Predictions of a model fitted to DFT for materials that may not exist:

ML-r²SCAN run on LiNiSn in P21/m finished: elastic tensor component C33 = 123 GPa
ML-r²SCAN run on Na5Y4Si4O16Cl in I-4 finished: elastic tensor component C33 = 190 GPa
ML-r²SCAN run on Na2GdMg5V4In2O20 in P-1 finished: elastic tensor component C33 = 184 GPa
ML-r²SCAN run on AcSbSe in Pmn21 finished: elastic tensor component C33 = 101 GPa
ML-r2SCAN+rVV10 run on Cs2MnSiGe4Te8 in P21 finished: elastic tensor component C33 = 30 GPa
ML-r2SCAN+U run on CuNiF5 in Immm finished: elastic tensor component C33 = 180 GPa
ML-r²SCAN run on Ti3HfC in C2/m finished: elastic tensor component C33 = 232 GPa
ML-r²SCAN run on GdZn9In27Ga3 in P-3m1 finished: elastic tensor component C33 = 69 GPa
ML-r²SCAN run on Sr3SiO6 in P21/c finished: elastic tensor component C33 = 154 GPa
ML-r²SCAN run on Bi2MgO4 in C2/m finished: elastic tensor component C33 = 100 GPa
ML-r²SCAN run on Ba3Al2Si2 in Immm finished: elastic tensor component C33 = 70 GPa
ML-r²SCAN run on CuBi2Ga in Cmcm finished: elastic tensor component C33 = 73 GPa
ML-r2SCAN+rVV10 run on C10H12CuN2O8Se2 in P21/c finished: elastic tensor component C33 = 36 GPa
ML-r²SCAN run on CuVO3I in Pnma finished: elastic tensor component C33 = 70 GPa
ML-r²SCAN run on Ba5ScPt4 in R-3 finished: elastic tensor component C33 = 43 GPa
ML-r²SCAN run on BaScTiIr2 in Pmn21 finished: elastic tensor component C33 = 111 GPa